These calculated values have been blurred a little, so none is exact

{"formula": "m-HfO2", "case": "complex of a C atom occupying an O site and Zr at a Hf site", "xc": "approximate HSE06", "reaction energy gain for C_O(+4) + Zr_Hf(0) → C_O–Zr_Hf(+4) [eV]": 0.33}
{"formula": "alpha-Al2O3", "sg": "R-3c", "case": "one Si atom in place of a host Al atom as a nearest neighbour of one Ca atom in place of a host Al atom", "xc": "approximate HSE06", "energy lowering upon pairing, Ca_Al(+1) + Si_Al(+1) → Ca_Al–Si_Al(+2) [eV]": 0.11}